A machine-learned model estimated all of the following values to approximate the stated functional; they are not calculations or measurements. Some random noise has been added.

The surrogate HSE06 value of the pair binding strength (energy by which the neutral pair lies below its separate neutral constituents) for the Na interstitial as a nearest neighbour of the Bi_Ge substitutional defect in SiGe is -0.01 eV.
Turning to Ba occupying one Ge site immediately neighbouring interstitial Sc in SiGe, the surrogate HSE06 pair binding energy (energy of the isolated neutral defects minus that of the neutral pair) amounts to 3.0 eV.
For the defect in silicon made by adding F at an interstitial site to the Zn3V cluster, surrogate HSE06 gives the trapping energy (energy released when the neutral cluster binds one more neutral interstitial) as 3.3 eV.
We report the surrogate HSE06 interstitial-to-cluster binding energy for the C interstitial bound to a vacant site bordered by four Ga in substitutional positions in silicon (remark: all defects neutral) as about 3.49 eV.
Note that the surrogate HSE06 neutral-pair binding energy (positive when the pair is more stable than its separate neutral parts) for Ru at an interstitial site and H at an interstitial site in adjacent positions in the Ge lattice is 1.86 eV.
Method: surrogate HSE06; property: pair binding energy (neutral charge states, negative if unbound); structure: substitutional Na on the Ge site adjacent to a single Ni interstitial in SiGe, ordered as zinc blende (the real alloy is random); value: 2.5 eV.
Entry for the 1NN complex of an extra O atom between lattice sites with Co substituting for Si in silicon: surrogate HSE06 binding energy (separated minus paired, all defects neutral) = about 0.2 eV.
